ML estimates for known or invented materials (not simulated directly)

We ran ML-DFT (r2SCAN) on Ti4MgIr5 (P4/mmm) and found that its bulk modulus B_0 is 215 GPa. When ordered Sn0.25Si0.75 (R-3m) is calculated with ML-hybrid DFT (HSE06), the estimated band gap is 0.1 eV. We ran ML-r2SCAN+rVV10 on 1L-MoTe2 supported on NbS2 and found that its unrelaxed W_sep is 0.4 J/m2. We ran ML-DFT (r2SCAN) on the HfNi2Si2/Si(001) contact, with segregated Ca and found that its interface energy per unit area is 1.0 J/m2. We ran an ML model of a dielectric-dependent hybrid+SOC on the junction between NaNbO3 and SrHfxSn1−xO3 (x = 0.5) on Ca0.5Pb0.5Zr0.5Ge0.5O3(001) (remark: this method failed a lab check) and found that its valence band offset ΔE_v (positive if lower in SrHf0.5Sn0.5O3) is 0.7 eV. When the TaCo2Ga/c-BN(110) contact is calculated with ML-DFT (r2SCAN), the interface energy per unit area is 4.2 J/m2. When Rb2GaAsSe4 (I-4) is calculated with ML-r2SCAN+rVV10, the average electron effective mass is 1.1 m0. We ran ML-hybrid DFT (HSE06) on Sn3TaO8 (Immm) and found that its estimated band gap is 0.0 eV. We ran ML-DFT (r2SCAN) on a (50-1)-oriented surface of Fe8Co2Sc (C2/m) and found that its WF is 4.0 eV. We ran ML-DFT (r2SCAN) on the V3Pt/AlGaN2(000-1) contact and found that its interface energy per unit area is 0.9 J/m2. We ran ML-r2SCAN, quasi-harmonic to first order on Zr2SbP (P63/mmc) and found that its direction-averaged linear expansion coefficient α_L(300 K) computed with the r2SCAN functional is 8 ppm/K. When the junction between AlAs1−xSbx (x = 0.25) and InxAl1−xAs (x = 0.875) on InP(001) is calculated with ML-HSE06+SOC (remark: this method failed a lab check), the conduction band offset ΔE_c (positive if lower in AlAs0.75Sb0.25) is -0.7 eV. We ran ML-hybrid DFT (HSE06) on a P-on-Se substitution (P_Se) in BaB2Se6 (Cmce) (remark: further charges may be stable) and found that its charge-state transition level (+1/0) referenced to the VBM is 0.8 eV. We ran ML-r2SCAN+rVV10 on Ni(111) on top of BaF2(110) (fluorite type) (remark: this method failed a lab check) and found that its interface separation energy is 0.5 J/m2. We ran ML-hybrid DFT (HSE06) on F vacancy in Ag2AtF·H2O (P21) (remark: further charges may be stable) and found that its charge-state transition level (+1/0) referenced to the VBM is 1.3 eV. When a SbTi gate electrode on ZrO2 is calculated with ML-DFT (r2SCAN) (remark: a learned potential made the glass; this method failed a lab check), the effective workfunction Φ_eff is 3.9 eV. When an O-on-S substitution (O_S) in Ir2S3 (iridium sesquisulfide) (Pbcn) is calculated with ML-hybrid DFT (HSE06) (remark: further charges may be stable), the charge-state transition level (0/-1) referenced to the VBM is 1.6 eV. We ran ML-r2SCAN+rVV10 on the (110) surface of K3BAs2 (C2/c) (from the bulk band edges) and found that its ionization potential is 3.2 eV. We ran ML-hybrid DFT (HSE06) on Rb3ZnBiSb2 (Cm) and found that its estimated band gap is 0.8 eV. When Pr5Th3N8 (R-3m) is calculated with ML-DFT (r2SCAN) (remark: 4f levels left out), the estimated band gap is 0.0 eV. When ReB2 on AlGaN2(0001) is calculated with ML-r2SCAN with HSE06 band edges (remark: this method failed a lab check), the n-type barrier height is 0.7 eV. When SrNiGe (C2/m) is calculated with ML-DFT (r2SCAN), the Drude plasma energy ħΩ_p is 3.1 eV. We ran ML-DFT (r2SCAN) on the (100) surface of AgAlSnTe4 (I-4) and found that its ionization potential is 5.3 eV. We ran ML-r2SCAN with HSE06 band edges on O on F's site in BaZn2(CO3)2F2 (Cmcm) (remark: further charges may be stable) and found that its charge-state transition level (0/-1) referenced to the VBM is 2.4 eV.